Estimates, from a fitted model

For each compound: ML-estimated bandgap [electron volts]; ML-estimated Debye temperature θ_D [K]; ML-estimated average atomic volume [Å³ per atom]
DyB66 = 0.90 1181 7.7
Ge$_2$N$_2$Te$_{0.75}$O$_{0.25}$ = 2.22 328 18.0
Ho2TeO2 = 2.15 275 18.8
KCd$_4$In$_5$Se$_{12}$ = 1.70 166 29
Ga$_{0.38}$In$_{1.62}$Se$_3$ = 1.96 192 28
EuLa$_2$O$_4$Cl = 2.77 311 17.6
Sr7H12Cl1.9F0.1 = 4.21 358 16.2
RbAgPb$_2$S$_4$ = 1.33 164 27
I2O7 = 3.11 275 14.4
Sr$_3$Cu$_2$(IO$_2$)$_2$ = 1.73 248 19.9
Sr$_{1.9}$Ba$_{0.1}$H$_3$NO$_6$ = 3.97 337 11.4
FeBr = 2.55 165 22
V$_{0.96}$Ti$_{0.04}$BiSe$_2$O$_8$ (P2$_1$/c) = 2.27 301 13.9
GdNi4B3O10 = 4.00 566 9.7
AlAs0.75P0.25 = 2.13 412 22
GdFe$_3$Cl$_9$ = 3.42 212 23
Fe$_{1.96}$Cu$_{0.04}$O$_3$ = 2.20 575 10.1
Al$_{0.8}$Ga$_{0.2}$Sb$_{0.44}$As$_{0.56}$ = 1.53 327 25
Cd$_{2.76}$Mg$_{0.24}$AsCl$_3$ = 2.44 192 26
HY(WO$_4$)$_2$ = 4.28 349 11.8
Sr3MgSnN4 = 1.84 375 17.2
Na$_{0.31}$K$_{0.69}$AsSe$_2$ (Cc) = 1.88 166 29
AgAlBr$_6$Cs$_2$ = 4.02 118 35
K$_{0.95}$Rb$_{0.05}$Ag$_2$AsO$_4$ = 2.52 228 15.5
GdVSi$_2$O$_8$ = 3.33 514 12.0
Ho$_3$Ga$_3$Au$_2$O$_{12}$ = 2.70 386 12.4
LaS$_4$ = 2.33 269 24
AgCu$_3$TiTe$_4$ = 0.94 211 24
Ba0.999Sc0.001ClI = 5.95 174 35
RbTb(TeO3)2 = 3.53 238 18.0
In$_{16.7}$Bi$_{9.3}$S$_{38}$ = 1.47 217 23
Dy$_3$Al$_{0.5}$Ge$_{0.03}$Si$_{0.97}$S$_7$ = 2.60 309 21